Estimates, from a fitted model

# ML-estimated high-frequency dielectric constant; ML-estimated elastic modulus [gigapascals]; ML-estimated thermal conductivity [W/(cm K)]; ML-estimated enthalpy of formation from the elements [eV atom⁻¹]
Cl3H: 3.12 9.7 0.0131 -0.24
hafnium yttrium oxide (Hf0.9Y0.1O1.9): 4.39 239 0.0321 -3.87
magnesium germanium phosphide (MgGeP2): 8.2 87 0.215 -0.41
Mn5.6Mg2.4Cl3O10: 4.10 89 0.0403 -2.15
zirconium manganese chloride (Zr2MnCl10): 3.41 21.2 0.0111 -1.94
calcium magnesium titanium telluride (CaMg3Ti4Te12): 14.2 51 0.0063 -0.94
SnV4S8 [F-43m]: 12.7 95 0.0200 -0.99
magnesium aluminum oxide (Mg7Al2O15): 2.86 240 0.087 -2.59
terbium gallium oxide (TbGaO3): 3.93 236 0.057 -3.12
B3HoO10Sr4: 3.00 101 0.0156 -3.25
orthorhombic CsO9S2V [P212121]: 2.90 39.9 0.0176 -1.90
RbSrC0.9Ag0.1O3F: 2.48 58 0.0140 -2.58
bismuth yttrium vanadium oxide (Bi0.7Y0.3VO4): 5.2 99 0.0161 -2.30
cesium zinc trifluoride (CsZnF3): 2.22 58 0.0201 -2.86
Fe2Se3: 11.4 46.9 0.0304 -0.35
potassium magnesium gallium antimonide (KMgGa2Sb3): 11.5 40.7 0.0177 -0.38